{"compound": "In2SrO2F4(110) surface", "space_group": "Cm, No. 8", "method": "ML-r2SCAN+rVV10", "E_surf [J/m2]": 0.85}
{"compound": "monolayer MoS2 on PdBi2", "method": "ML-r2SCAN+rVV10", "unrelaxed work of separation W_sep [J/m2]": 0.37}
{"compound": "BaSnGe3PtO11", "space_group": "C2, No. 5", "method": "ML-HSE06", "ε_inf": 3.45}
{"compound": "zinc thioindate (ZnIn2S4)", "space_group": "P3m1, No. 156", "system": "(0001)-oriented surface", "method": "ML-r2SCAN+rVV10", "VBM depth below vacuum [eV]": 5.41}
{"compound": "Re(10-10)/monolayer HfSe2 contact", "method": "ML-r2SCAN+rVV10 with HSE06 band edges", "remark": "this method failed a lab check", "electron injection barrier [eV]": 0.34}
{"compound": "SiO2/HfO2 (amorphous, oxide dipole layer with Cs/Gd = 50/50)", "method": "ML-r2SCAN", "remark": "a learned potential made the glass; this method failed a lab check; the HfO2 is largely crystalline", "Vth shift [V]": -1.185}
{"compound": "Zn4Ga3PO11", "space_group": "R3, No. 146", "method": "ML-HSE06", "estimated electronic band gap [eV]": 4.05}
{"compound": "amorphous Si0.6Ca0.4O1.6 on InSb", "method": "ML-r2SCAN with hybrid band edges", "remark": "a learned potential made the glass; this method failed a lab check", "conduction band offset of the insulator with respect to the semiconductor [eV]": 4.14}
{"compound": "Mg5CoRh6", "space_group": "Cmmm", "method": "ML-r2SCAN", "estimated electronic band gap [eV]": 0.00}
{"compound": "Mg2Pd6Ag", "space_group": "P42/mnm, No. 136", "method": "ML-r2SCAN", "estimated electronic band gap [eV]": 0.00}
{"compound": "Pb(110)/monolayer MoSe2 contact", "method": "ML-r2SCAN+rVV10 with HSE06 band edges", "remark": "this method failed a lab check", "electron injection barrier [eV]": 0.45}
{"compound": "AlGaSiS5", "space_group": "C2/c, No. 15", "method": "ML-HSE06", "estimated electronic band gap [eV]": 2.60}
{"compound": "TaPd3/Si(111) Schottky junction", "method": "ML-r2SCAN", "interfacial energy γ [J/m2]": -0.05}
{"compound": "CaWO4", "space_group": "I41/a", "system": "at 300 K", "method": "ML-r2SCAN", "lattice thermal conductivity κl in the absence of isotopic disorder [W m-1 K-1]": 2.97}
{"compound": "In0.49Bi0.32Sn0.19O1.595 glass", "method": "ML-r2SCAN+rVV10", "remark": "a learned potential made the glass", "per-atom formation energy [eV per atom]": -1.67}
{"compound": "NiGaOS", "space_group": "Cc", "system": "N on O's site", "method": "ML-HSE06", "remark": "further charges may be stable", "acceptor ionization energy (0/-) [eV]": 0.37}